# Machine-learning estimates for materials that may not exist (not calculations)

F4 Ni1 Pd1 [P2/c, #13]
functional: ML-r²SCAN+U and PBEsol+U
high-frequency dielectric constant: 3.49

Hf2 Pd6 Th1 Zn18 [P2/m, #10]
functional: ML-r2SCAN
estimated Eg: 0.00 eV